Surrogate-model predictions

Os(0001)/V-terminated 211 MAX-structured V2AlC(0001) by surrogate r2SCAN+rVV10 (remark: this method has passed no lab check, and failed one on pairs that react) -> work of separation 6.23 J/m²
V8N(100)/KSmS2(10-14) by surrogate r2SCAN+rVV10 (remark: this method failed a lab check: work of separation) -> work of separation 1.91 J/m²
MnAl(001)/Zr5Te6(10-11) by surrogate r2SCAN+rVV10 -> work of separation 1.65 J/m²
IrO2(110)/TmIn3(110) by surrogate r2SCAN+rVV10 -> work of separation 3.59 J/m²
Im-3m Ta(110) on I4/mmm Ca4As2O(001) by surrogate r2SCAN+rVV10 (remark: this method failed a lab check: work of separation) -> work of separation 1.42 J/m²
La(111)/B-terminated aluminium diboride-structured MgB2(0001) by surrogate r2SCAN+rVV10 (remark: this method has passed no lab check, and failed one on pairs that react) -> work of separation 4.39 J/m²
Pnnm PtGe2(010) on Fm-3m LaTe(100) by surrogate r2SCAN+rVV10 -> work of separation 1.56 J/m²
In(101)/CaIn2P2(0001) by surrogate r2SCAN+rVV10 (remark: this method failed a lab check: work of separation) -> work of separation 1.43 J/m²
Fd-3m LuRh2(111) on Fm-3m Yb(100) by surrogate r2SCAN+rVV10 -> work of separation 2.9 J/m²
Fd-3m ScNi2(111) on I41md TaAs(103) by surrogate r2SCAN+rVV10 -> work of separation 3.03 J/m²
Pnnm CrB4(001) on I4/mcm Mo5Si3(101) by surrogate r2SCAN+rVV10 -> work of separation 4.53 J/m²
Na(110)/niobium monoxide-structured NbO(110) by surrogate r2SCAN+rVV10 (remark: this method has passed no lab check, and failed one on pairs that react) -> work of separation 1.19 J/m²
P21/m Pt6Si5(001) on Pbcn Mo2C(101) by surrogate r2SCAN+rVV10 -> work of separation 4.23 J/m²
I4/mmm NbPd3(112) on P41212 SiO2(101) by surrogate r2SCAN+rVV10 (remark: this method failed a lab check: work of separation) -> work of separation 2.69 J/m²
Ca4As2O(001)/TlAlF4(001) by surrogate r2SCAN+rVV10 -> work of separation 0.54 J/m²
Ti2N(210)/HoTl(111) by surrogate r2SCAN+rVV10 -> work of separation 2.71 J/m²
Sr2TiO4(001)/Bi2OS2(001) by surrogate r2SCAN+rVV10 -> work of separation 0.8 J/m²
Ag2MoO4(111)/ZnO(0001)A by surrogate r2SCAN+rVV10 -> work of separation 1.17 J/m²
La(111) on Zr-ended ZrB2(0001) (aluminium diboride structure) by surrogate r2SCAN+rVV10 (remark: this method has passed no lab check, and failed one on pairs that react) -> work of separation 2.65 J/m²
P63/mmc Cr2AlC(0001) on Fm-3m CdF2(111) by surrogate r2SCAN+rVV10 (remark: this method failed a lab check: work of separation) -> work of separation 2.13 J/m²
Ba(110)/Hf-terminated orthorhombic perovskite-structured SrHfO3(101) by surrogate r2SCAN+rVV10 (remark: this method failed a lab check: a work of adhesion's change between two substrates) -> work of separation 1.42 J/m²
Im-3m Fe(110) on Fd-3m Ge(110) by surrogate r2SCAN+rVV10 (remark: this method failed a lab check: work of separation) -> work of separation 3.1 J/m²
NbAs2(20-1)/CoAl(110) by surrogate r2SCAN+rVV10 -> work of separation 2.71 J/m²
P3121 GeO2(10-11) on F-43m BP(110) by surrogate r2SCAN+rVV10 -> work of separation 1.52 J/m²
Cs2S(001)/SrCaSi(100) by surrogate r2SCAN+rVV10 -> work of separation 0.62 J/m²
La10Si8O3(10-10)/Ta2GaC(0001) by surrogate r2SCAN+rVV10 -> work of separation 3.13 J/m²
wurtzite CuI(0001)B/InGaN2(010) [wurtzite (10-10)] by surrogate r2SCAN+rVV10 -> work of separation 0.37 J/m²
CaTi2O4(001)/Bi(01-12) by surrogate r2SCAN+rVV10 -> work of separation 1.23 J/m²
TaNi2(001)/TaB2(0001) by surrogate r2SCAN+rVV10 -> work of separation 5.33 J/m²
Pd4S(001)/SrO2(001) by surrogate r2SCAN+rVV10 (remark: this method failed a lab check: work of separation) -> work of separation 1.13 J/m²
HfB2(0001)/Zr5Si3(0001) by surrogate r2SCAN+rVV10 -> work of separation 4.72 J/m²
TiIr3(100)/WS2(0001) by surrogate r2SCAN+rVV10 (remark: this method failed a lab check: work of separation) -> work of separation 1.78 J/m²